Compound  Symmetry  Case  Theory  Remark  Result
interface between a-La₀.₆Be₀.₄O₁.₃ and Si₃Ge  -  -  ML-r2SCAN with hybrid band edges  a learned potential made the glass; this method failed a lab check  ΔEc (La₀.₆Be₀.₄O₁.₃ relative to Si₃Ge) 2.37 eV
glassy germanium scandium oxynitride (Ge₀.₉₅Sc₀.₀₅O₁.₁₃₆N₀.₅₅₉)  -  -  ML-DFT (r2SCAN)  a learned potential made the glass  predicted E_gap (incl. tail states) 2.58 eV
NiAs-type CoAs  -  -  ML-DFT-PBEsol  -  bulk resistivity at room temperature 17.8 μΩ-cm
Mn₆Sn₂CN  P4/mmm  (113) surface plane  an ML model of the study of adsorption in HSE06+D4 (starting from r2SCAN+rVV10's structures)  -  S adsorption energy (HSE06+D4) -2.04 eV
W₅Al  Cmmm  (010) surface plane  ML-DFT (r2SCAN)  -  H adsorption energy (r2SCAN) -0.90 eV
glassy Te₀.₆₈Se₀.₂₁Ge₀.₀₆Sb₀.₀₅  -  -  ML-hybrid DFT (HSE06)  a learned potential made the glass  predicted bandgap without tail states 1.29 eV
Er₅O₂Br₉  I4̄2d  -  ML-r2SCAN+rVV10  -  effective hole mass 12.9 m₀
Li3Ga(BO3)2  P-1  -  ML-DFT (r2SCAN)  -  effective hole mass 8.2 m₀
SrAlGeH  P3m1  -  ML-DFT (r2SCAN)  without LO-TO splitting  highest optical phonon frequency at Γ 1331 cm⁻¹
1L-MoSi₂N₄ in contact with Cu(110)  -  -  ML-r2SCAN+rVV10  -  ideal work of separation (unrelaxed) 0.52 J m⁻²
glassy aluminum hafnium tantalum oxynitride (Al₀.₃₈Hf₀.₃₂Ta₀.₃O₁.₂₃₈N₀.₄₈₁)  -  -  ML-r2SCAN+rVV10  a learned potential made the glass  mass density ρm 7.51 g cm⁻³
AgAuNb2S4  P-3m1  -  ML-DFT (r2SCAN)  -  predicted E_gap 0.00 eV
Mg₂SnGeP₄  I4̄  substitutional tungsten impurity at the tin site (WSn)  ML-DD-RSH-CAM  further charges may be stable  (+/0) defect level above the top of the valence band 0.86 eV
CuZn₂WO₆  P1  -  ML-DFT (r2SCAN)  without LO-TO splitting  highest optical phonon frequency at Γ 834 cm⁻¹
WNi₁₅In₈As₈  C2  -  ML-r2SCAN+rVV10  -  formation enthalpy -0.23 eV per atom
glassy Pb₀.₅₁La₀.₄₉O₁.₂₅  -  -  ML-r2SCAN+rVV10  a learned potential made the glass  formation energy relative to the pure elements -2.43 eV per atom